Estimates, from a fitted model

ML-estimated volume per atom [Å³]
Fe₀.₁₅₉₆Mn₂.₅₀₀₄Rh₅B₂ [P4/mbm]: 12.19
SrZnF₃: 14.41
Na₂PdI₆O₁₈: 15.03
SmSiPd: 19.82
PH₂Pt₂: 11.74
BaZn₄: 21.8
Ni₆P₈Cl₂O₂₁: 12.15
K2Sn0.95Ge0.05H6O6: 10.54